At the ML-r²SCAN level, amorphous Al68Mg28Sb4 oxide (remark: a learned potential made the glass) shows a static dielectric constant of 9.
According to ML-r²SCAN, Ag2Pd2ZrLa in P-3m1 has a formation energy of -0.5 eV/atom.
At the ML-r2SCAN, quasi-harmonic to first order level, ZrFeAl2 in Cmcm shows a mean linear thermal expansion at 300 K by r2SCAN of 9 10⁻⁶/K.
At the ML-r2SCAN+rVV10 level, Pm-3m Pd3Sn(100) on Fm-3m Rb2PbCl6(111) (remark: this method failed a lab check) shows a work of separation of 1.3 J/m².
At the ML-r²SCAN level, ordered Hg0.8Zn0.2S in R3m shows an electronic permittivity by r2SCAN of 10.
At the ML-r2SCAN+rVV10 level, LaNiSr3GeO4 in P4/nmm shows a shear modulus of 49 GPa.
At the ML-r²SCAN level, Sc2O2(ZrO3) in P21/c shows an electronic permittivity by r2SCAN of 4.6.
At the ML-r²SCAN level, PdRuLiSb in P4/nmm shows a bulk modulus of 136 GPa.
According to ML-r²SCAN, TaLa15Si16 in Cmm2 has an estimated band gap of 0.0 eV.
At the ML-r²SCAN level, MgI2·2H2O in C2/m shows an electronic permittivity of 3.1.
At the ML-r2SCAN with HSE06's shift level, amorphous Mg71Hf29 oxynitride with 20% N (remark: a learned potential made the glass; this method failed a lab check) shows an estimated Tauc gap of 4.0 eV.
At the ML-r²SCAN level, the (001) VHfSi surface in P4/nmm shows a surface energy of 2.5 J/m2.